Predictions of a model fitted to DFT (not simulated directly)

## KTl8YTe6 (I4/m), Pb on Tl's site
ML-r²SCAN with HSE06 band edges results
remark: further charges may be stable
(0/1-) CTL above the VBM: 0.81 eV

## Cs₂HfBi₂SbP₉ (Ibam), point defect Fe_Bi
ML-HSE06 results
remark: further charges may be stable
(0/1-) CTL above the VBM: 0.60 eV

## Ca₆V₂P₄O₂₁ (P-1), point defect Na_Ca
ML-r²SCAN with HSE06 band edges results
remark: further charges may be stable
(0/1-) CTL above the VBM: 1.54 eV

## AgAlSe2 (I-42d), Mn on Al's site
ML-HSE06 results
remark: further charges may be stable
(0/1-) CTL above the VBM: 0.45 eV

## Ag2Zr(SO3)2F2 (Cmce), Sc on Zr's site
ML-r²SCAN with HSE06 band edges results
remark: further charges may be stable
(0/1-) CTL above the VBM: 1.02 eV

## Cu₂Ge₂O₅ (C2), point defect Oᵢ
ML-HSE06 results
remark: further charges may be stable
(0/1-) CTL above the VBM: 0.79 eV

## hexagonal beta-copper(I) thiocyanate, point defect F_S
ML-DD-RSH-CAM results
remark: further charges may be stable
(0/1-) CTL above the VBM: 2.41 eV

## ordered Ga₀.₂Al₀.₈N (Imm2), point defect N_Al
ML-r²SCAN+rVV10 with HSE06 band edges results
remark: further charges may be stable
(0/1-) CTL above the VBM: 2.65 eV

## Zr₃Sn₂Se₈ (C2/m), vanadium at the Zr position
ML-r²SCAN+rVV10 with HSE06 band edges results
remark: further charges may be stable
(0/1-) CTL above the VBM: 0.20 eV

## C15H11NO2 (P21), interstitial N
ML-HSE06 results
remark: further charges may be stable
(0/1-) CTL above the VBM: 2.50 eV

## IrSbS (P2₁3), point defect V_Ir
ML-HSE06 results
remark: further charges may be stable
(0/1-) CTL above the VBM: 1.02 eV

## As₂Te₃ (arsenic telluride) (C2/m), point defect Sn_As
ML-r²SCAN+rVV10 with HSE06 band edges results
remark: further charges may be stable
(0/1-) CTL above the VBM: 0.37 eV

## LiAlTe2 (I-42d), Mg on Al's site
ML-HSE06 results
remark: further charges may be stable
(0/1-) CTL above the VBM: 0.38 eV

## ZnSnAsP (I2₁2₁2₁), point defect Li_Zn
ML-r²SCAN with HSE06 band edges results
remark: further charges may be stable
(0/1-) CTL above the VBM: 0.01 eV

## AgRhO₂ (R-3m), point defect C_O
ML-r²SCAN with HSE06 band edges results
remark: further charges may be stable
(0/1-) CTL above the VBM: 1.41 eV

## Mg₃Se₂S (Cc), point defect F_S
ML-r²SCAN+rVV10 with HSE06 band edges results
remark: further charges may be stable
(0/1-) CTL above the VBM: 3.38 eV